Estimates, from a fitted model

ML-estimated bulk modulus [GPa]
Co$_{0.16}$Mo$_{0.84}$S$_{2}$, 73
ErSbO$_{4}$, 160
GdP$_{12}$, 41
CaS2, 62
Pr0.4Eu0.6N, 130
Sr$_{0.79}$La$_{0.21}$FeO$_{2.833}$, 150
Y$_{3}$Te$_{4}$, 49
MnNi$_{0.52}$Cu$_{0.48}$Sb, 80